# Machine-learning estimates for materials that may not exist (not simulated directly)

CdCr(PO4)2 (C2/m), at 300 K; ML-r²SCAN+U; heat capacity weighted anharmonic linewidth percent of frequency: 2.26